Calculated results with some random noise added

Interstitial O neighboring interstitial O in monoclinic hafnium oxide (P2₁/c, no. 14) was studied in approximate HSE06, where its transition level above valence band (+2/+1) equals 1.12 eV.
Within approximate HSE06, a Nb-on-Zr substitution neighboring a La-on-Zr substitution in monoclinic zirconia (P2₁/c, no. 14) (remark: the host may rearrange around La_Zr–Nb_Zr(+2)) is found to have a transition level above valence band (+2/+1) of 0 eV.